compound & space group & system & method & remark & result \\
\hline
Co$_{4}$TiZr$_{2}$As$_{4}$ & C2/m & - & ML-HSE & - & estimated bandgap 0.00 eV \\
HfNaS$_{2}$F & P2$_{1}$/m & missing F atom & ML-DD-RSH-CAM & further charges may be stable & transition level ε(+1/0) measured from the VBM 3.42 eV \\